{"formula": "Ga7YTe6S6", "sg": "Cc, monoclinic", "xc": "ML-r²SCAN+rVV10", "κL (avg., isotopically pure, 300 K, r2SCAN-BTE) [W m-1 K-1]": 1.56}
{"formula": "Y2(TeSr3)2(TeSr4)", "sg": "C2/c", "case": "(010) surface", "xc": "ML-r²SCAN", "surface formation energy [J/m2]": 0.43}